Estimates, from a fitted model

For each compound: ML-estimated volume per atom [Å³]; ML-estimated thermal conductivity [W/mK]; ML-estimated Debye temperature [K]; ML-estimated bulk modulus [GPa]; ML-estimated Vickers hardness [GPa]
LaSr$_4$B$_3$O$_{10}$ = 14.17, 1.48, 399, 86, 5.8
SrFeF6 = 12.62, 1.87, 323, 59, 2.5
Bi$_6$As$_9$Se$_4$S$_{9.95}$Te$_{0.05}$O$_{20}$F$_{65}$ = 15.91, 0.72, 187, 15.3, 1.5
FeLaRbC$_6$N$_6$ = 18.57, 2.36, 268, 33.3, 2.4
Na$_2$Co$_{1.6}$Mg$_{0.4}$B$_{12}$O$_{21}$ = 9.89, 3.93, 620, 82, 9
BaCa$_{0.97}$Pb$_{0.03}$SmBiO$_6$ = 15.12, 1.88, 378, 121, 6.0
Sm3P4Pt7 (C2/m) = 17.17, 9.3, 242, 166, 5.0
GeBi$_2$Ni$_4$ = 16.04, 11.4, 233, 106, 4.1
YbFe4Pb = 15.94, 10.5, 259, 95, 4.2
NFeH$_4$C$_2$ClF$_6$ = 12.08, 1.23, 271, 18.2, 1.5
Ir$_4$Sr$_7$Br$_2$O$_{15}$ = 15.43, 2.00, 307, 103, 5.7
ErBi2C3O7Cl = 14.96, 1.44, 272, 59, 3.0
SrY2InO5 = 14.05, 2.32, 435, 133, 7.6
BaH8O4F2 = 9.83, 1.28, 320, 25.7, 0.9
MnSiRh = 13.91, 10.5, 402, 146, 7.4
Mn$_2$Ce = 18.20, 5.5, 238, 68, 3.9
H$_8$Se$_2$C$_8$O = 11.47, 2.53, 220, 10.2, 1.7
Hg$_2$Pr = 24.8, 13.3, 171, 62, 1.5
Ni$_3$Ga$_2$ = 12.09, 24.3, 380, 162, 4.5
Al$_4$Ca$_2$Ge$_4$O$_{17}$ = 13.62, 2.84, 456, 88, 6.5
Sr$_2$MnCo$_2$S$_2$O$_2$ = 16.01, 2.04, 280, 73, 4.5
NdPt9Si4 = 15.73, 10.3, 257, 212, 7.8
Sr$_2$Ca$_{0.01}$Cu$_{0.99}$O$_3$ = 14.51, 2.96, 442, 114, 6.3
LiYbNiWO6 = 10.75, 3.14, 415, 145, 9